Y2GaP (space group Cmcm)
functional: ML-r2SCAN
formation energy: -1.29 eV/atom

C9H10O4 (space group P-1)
functional: ML-r2SCAN+rVV10
formation energy: -0.36 eV/atom

LaIr3P (space group I4mm)
functional: ML-r2SCAN
formation energy: -0.86 eV/atom

Ti3MoN5 (space group P-6m2)
functional: ML-r2SCAN
formation energy: -1.35 eV/atom